Estimated by a model fitted to DFT

compound	symmetry	case	theory	remark	result
monoclinic ZrO2	-	Ba in place of one Zr atom paired with N in place of one O atom	surrogate HSE06	shallow levels aren't counted	thermodynamic -1/-3 level above the valence band 2.87 eV
o-HfO2	Pca21	Mg at a site normally held by Hf in the first coordination shell of K at an interstitial site	ML-estimated HSE06	shallow levels aren't counted	thermodynamic +1/-1 level above the valence band 1.02 eV